Machine-learning estimates, not calculations

We ran estimated DFT-HSE06 on a complex of a Zr-on-Al substitution and a Sc-on-Al substitution in 2H-aluminium nitride (remark: shallow levels aren't counted) and found that its (−1/0) charge transition level above the VBM is 5.01 eV.